Surrogate-model predictions

Crystal & Symmetry & Case & Functional & E_b (energy released on pairing) for Fe_{i}[+] + Ga_{i}[3+] -> (Fe_{i}–Ga_{i})[4+] [eV] \\
\hline
wurtzite GaN & P63mc & interstitial Fe next to interstitial Ga & surrogate HSE & -1 \\